Machine-learning estimates, not calculations

Formula	Space group	System	Functional	Result
4H-SiC	P63mc	interstitial N beside Sc in place of one Si atom	surrogate HSE06	binding energy (attraction positive) for Sc_Si(-1) + N_i(0) → Sc_Si–N_i(-1) 0.58 eV
wurtzite AlN	-	substitutional Zr on the Al site with Zn substituting for Al as its nearest neighbour	ML-estimated HSE06	charge-neutral pair binding energy 4.36 eV